At the ML-r²SCAN+rVV10 with HSE06 band edges level, the AlF<sub>3</sub> (01-12) (R-3c)/Ga<sub>2</sub>O<sub>3</sub> (100) (C2/m) heterojunction shows a VBO (AlF<sub>3</sub> − Ga<sub>2</sub>O<sub>3</sub>) of -4.03 eV.